Formula & Theory & Remark & Work of separation [J m-2] \\
\hline
NbB$_{2}$ (10$\bar{1}$1) (P6/mmm) with a NdMg$_{2}$ (110) (Fd$\bar{3}$m) overlayer & ML-r2SCAN+rVV10 & this method failed a lab check & 2.60 \\
P21/m ZrSe3(001) on Fd-3m Si(111) & ML-r2SCAN+rVV10 & this method failed a lab check & 1.22 \\
ZnSiAs$_{2}$ (110) (I$\bar{4}$2d) with a NdZn (111) (Pm$\bar{3}$m) overlayer & ML-r2SCAN+rVV10 & this method failed a lab check & 2.15 \\
Ca$_{2}$Ge (001) (Pnma) with a B$_{13}$C$_{2}$ (0001) (R$\bar{3}$m) overlayer & ML-r2SCAN+rVV10 & this method failed a lab check & 2.45 \\
InS (010) (Pnnm) with a RbI (100) (Fm$\bar{3}$m) overlayer & ML-r2SCAN+rVV10 & this method failed a lab check & 0.26 \\
Ge$_{2}$ON$_{2}$ (010) (Cmc2$_{1}$) with a ScAs (100) (Fm$\bar{3}$m) overlayer, lattice match 2 & ML-r2SCAN+rVV10 & this method failed a lab check & 1.56 \\
TiCoSb (100) (F$\bar{4}$3m) with an YNi$_{2}$ (111) (Fd$\bar{3}$m) overlayer & ML-r2SCAN+rVV10 & this method failed a lab check & 2.99 \\
TaSb$_{2}$ (20$\bar{1}$) (C2/m) with a PtS (101) (P4$_{2}$/mmc) overlayer, lattice match 2 & ML-r2SCAN+rVV10 & this method failed a lab check & 1.25 \\
SrMg$_{2}$N$_{2}$ (10$\bar{1}$1) (P$\bar{3}$m1) with a LiGa (110) (Fd$\bar{3}$m) overlayer & ML-r2SCAN+rVV10 & this method failed a lab check & 0.83 \\
AlAs (111)A (F$\bar{4}$3m) with a ZrSi$_{2}$ (010) (Cmcm) overlayer & ML-r2SCAN+rVV10 & this method failed a lab check & 2.07 \\
RbTbSe$_{2}$ (0001) (R$\bar{3}$m) with a CoPt (001) (P4/mmm) overlayer & ML-r2SCAN+rVV10 & this method failed a lab check & 0.42 \\
Ir$_{2}$Si (001) (Pnma) with a V$_{5}$Si$_{3}$ (100) (I4/mcm) overlayer & ML-r2SCAN+rVV10 & this method failed a lab check & 5.04 \\
P63mc InN(0001)A on I-42d AgAlSe2(101), fit 2 & ML-r2SCAN+rVV10 & this method failed a lab check & 1.71 \\
P63/mmc BN(0001) on Pnma LaInO3(100) & ML-r2SCAN+rVV10 & this method failed a lab check & 0.44 \\
HfZrO$_{4}$ (101) (P$\bar{1}$) [baddeleyite (-101)] with a Ca$_{2}$ZnN$_{2}$ (001) (I4/mmm) overlayer & ML-r2SCAN+rVV10 & this method failed a lab check & 1.69 \\
Cmcm TaB(111) on Pnma HfSi(210) & ML-r2SCAN+rVV10 & this method failed a lab check & 3.72 \\
Sr$_{3}$P$_{4}$ (110) (Fdd2) with a LaRh$_{2}$ (110) (Fd$\bar{3}$m) overlayer & ML-r2SCAN+rVV10 & this method failed a lab check & 2.32 \\
CoSi$_{2}$ (110) (Fm$\bar{3}$m) with a MoP (10$\bar{1}$0) (P$\bar{6}$m2) overlayer & ML-r2SCAN+rVV10 & this method failed a lab check & 2.89 \\
PdSe$_{2}$ (001) (Pbca) with a NbFeSb (110) (F$\bar{4}$3m) overlayer & ML-r2SCAN+rVV10 & this method failed a lab check & 1.71 \\
Fm-3m Cu(100) on P63/mmc WSe2(0001) & ML-r2SCAN+rVV10 & this method failed a lab check & 0.87 \\
Cu$_{2}$HgSiS$_{4}$ (010) (Pmn2$_{1}$) with a GaAs (110) (F$\bar{4}$3m) overlayer & ML-r2SCAN+rVV10 & this method failed a lab check & 0.48 \\
SrSnO$_{3}$ (010) (Pnma) with a PbSe (100) (Fm$\bar{3}$m) overlayer & ML-r2SCAN+rVV10 & this method failed a lab check & 1.22 \\
FeAl$_{3}$Si$_{2}$ (110) (Pbcn) with a DyH$_{2}$ (111) (Fm$\bar{3}$m) overlayer, lattice match 3 & ML-r2SCAN+rVV10 & this method failed a lab check & 1.83 \\
LaP (100) (Fm$\bar{3}$m) with a Mg$_{3}$Sb$_{2}$ (0001) (P$\bar{3}$m1) overlayer & ML-r2SCAN+rVV10 & this method failed a lab check & 0.97 \\
P63/mmc NbSe2(0001) on Fm-3m CdF2(111) & ML-r2SCAN+rVV10 & this method failed a lab check & 0.37 \\
IrF$_{3}$ (0001) (R$\bar{3}$c) with a SrTe (100) (Fm$\bar{3}$m) overlayer & ML-r2SCAN+rVV10 & this method failed a lab check & 2.13 \\
Fm-3m TiN(100) on Pnma LaLuO3(001) & ML-r2SCAN+rVV10 & this method failed a lab check & 1.49 \\
P21/m V2O5(001) on P63mc AlN(10-10) & ML-r2SCAN+rVV10 & this method failed a lab check & 1.19 \\
RbO (011) (Immm) with a TiAlN$_{2}$ (001) (P4/mmm) [rock salt (100)] overlayer & ML-r2SCAN+rVV10 & this method failed a lab check & 0.39 \\
WSe$_{2}$ (0001) (P6$_{3}$/mmc) with a Ni$_{2}$Si (100) (Pnma) overlayer, lattice match 2 & ML-r2SCAN+rVV10 & this method failed a lab check & 1.09 \\
Pnma Ir3Si4(100) on R-3m Ba2NF(0001) & ML-r2SCAN+rVV10 & this method failed a lab check & 1.43 \\
Ba$_{3}$As$_{2}$O$_{8}$ (0001) (R$\bar{3}$m) with a K$_{2}$SiF$_{6}$ (110) (Fm$\bar{3}$m) overlayer & ML-r2SCAN+rVV10 & this method failed a lab check & 0.38 \\